Machine-learning estimates, not calculations

Task: estimate the estimated r²SCAN+rVV10 result for Ir(110) [Fm-3m]/NdAlO3(10-14) [R-3c] (remark: this method failed a lab check: work of separation).
Answer: work of separation per unit area 2.11 J m-2

Q: What does estimated r²SCAN+rVV10 give for Mo2N(100) [I4_1/amd]/YMg(110) [Pm-3m]?
A: The work of separation per unit area is 2.81 J m-2.

Q: What does estimated r²SCAN+rVV10 give for Mg(0001) [P6_3/mmc]/CuAl2(211) [I4/mcm]?
A: The work of separation per unit area is 1.74 J m-2.

Task: estimate the estimated r²SCAN+rVV10 result for Hf3Ge2(100) [P4/mbm]/ZrSi2(010) [Cmcm].
Answer: work of separation per unit area 3.84 J m-2

Task: estimate the estimated r²SCAN+rVV10 result for Cu3Au(111) [Pm-3m]/Nb(110) [Im-3m].
Answer: work of separation per unit area 3.69 J m-2

Q: What does estimated r²SCAN+rVV10 give for I4/mmm Pt2Si(100) on P4/nmm PbClF(001) (remark: this method failed a lab check: work of separation)?
A: The work of separation per unit area is 0.45 J m-2.

Q: What does estimated r²SCAN+rVV10 give for ScAl3(110) [Pm-3m]/Os(0001) [P6_3/mmc]?
A: The work of separation per unit area is 3.89 J m-2.

Task: estimate the estimated r²SCAN+rVV10 result for P4/nmm ZrSiS(001) on Pm-3m LaMg(100).
Answer: work of separation per unit area 1.67 J m-2

Task: estimate the estimated r²SCAN+rVV10 result for Hf(10-10) [P6_3/mmc]/TaO2(101) [P4_2/mnm].
Answer: work of separation per unit area 3.26 J m-2

Q: What does estimated r²SCAN+rVV10 give for Pbcn FeAl3Si2(100) on R-3 Ba2BiSbO6(01-12) (remark: this method failed a lab check: work of separation)?
A: The work of separation per unit area is 1.15 J m-2.

Q: What does estimated r²SCAN+rVV10 give for ScAl3(111) [Pm-3m]/VH2(111) [Fm-3m]?
A: The work of separation per unit area is 2.41 J m-2.

Task: estimate the estimated r²SCAN+rVV10 result for P-3m1 Ba3MgNb2O9(11-20) on Pm-3m PbTiO3(100).
Answer: work of separation per unit area 1.83 J m-2

Q: What does estimated r²SCAN+rVV10 give for Ce(001) in contact with LaAlO3(10−10) (remark: this method failed a lab check: a work of adhesion's change between two substrates)?
A: The interface separation energy is 1.55 J m-2.

Q: What does estimated r²SCAN+rVV10 give for Ta(100) [Im-3m]/MgCN2(01-12) [R-3m] (remark: this method failed a lab check: work of separation)?
A: The work of separation per unit area is 1.7 J m-2.

Q: What does estimated r²SCAN+rVV10 give for Hf(10-11) [P6_3/mmc]/Li(111) [Im-3m]?
A: The work of separation per unit area is 1.8 J m-2.

Q: What does estimated r²SCAN+rVV10 give for Rh(111) [Fm-3m]/Ba2ZnN2(001) [I4/mmm] (remark: this method failed a lab check: work of separation)?
A: The work of separation per unit area is 1.39 J m-2.